Surrogate-model predictions

cubic BN, Hf on B's site next to Mg on B's site by ML-HSE06 -> binding energy (positive if they attract) (between neutral defects) 5.3 eV
θ-Al2O3, complex of a Hf atom occupying an Al site and a Cr interstitial by ML-estimated HSE06 (remark: shallow levels aren't counted) -> transition level below conduction band (+3/+2) 4.62 eV
HfZrO4 [Pc], Ti on the Zr sublattice next to Ba on the Zr sublattice, an ordered alloy by surrogate HSE06 -> energy released by the reaction Ba_Zr(0) + Ti_Zr(0) → Ba_Zr–Ti_Zr(0) 0.78 eV
Ag [Fm-3m], F_Ag-V_Ag pair, fcc by estimated r2SCAN -> long-range migration barrier 0.47 eV